Surrogate-model predictions for known or invented materials (not first-principles results):

[ML-r2SCAN+rVV10 with HSE06 band edges] β-Ta2N(11-2-1) contact to trigonal AgScSe2(0001) (remark: this method failed a lab check): electron barrier = 0.16 eV